Surrogate-model predictions

At the surrogate r2SCAN+rVV10 level, a film of MoP (10-10) on TiSe2 (0001) shows a work of separation of 0.51 J/m².
At the surrogate r2SCAN+rVV10 level, Pm-3m NdCd(111) on P-3m1 BaMg2Bi2(0001) (remark: this method failed a lab check: work of separation) shows a work of separation of 1.25 J/m².
According to surrogate r2SCAN+rVV10, a film of BaBr2 (001) on SnNb2O6 (001) has a work of separation of 0.6 J/m².
At the surrogate r2SCAN+rVV10 level, a film of Ta2AlC (0001) on ilmenite-type CaSnO3 (0001) (remark: this method failed a lab check: work of separation) shows a work of separation of 2.4 J/m².
At the surrogate r2SCAN+rVV10 level, a film of Nb (110) on β-NaFeO2-structured LiGaO2 (100) (remark: this method failed a lab check: a work of adhesion's change between two substrates) shows a work of separation of 2.43 J/m².
At the surrogate r2SCAN+rVV10 level, P4/mmm PdHg(101) on I4/mcm CsN3(100) (remark: this method failed a lab check: work of separation) shows a work of separation of 0.48 J/m².
According to surrogate r2SCAN+rVV10, Pd(111) on SiC(110) (zinc blende structure) (remark: this method failed its lab check) has a work of separation of 3.8 J/m².
According to surrogate r2SCAN+rVV10, a film of Co2Si (001) on Mn5Ge3 (10-10) has a work of separation of 3.14 J/m².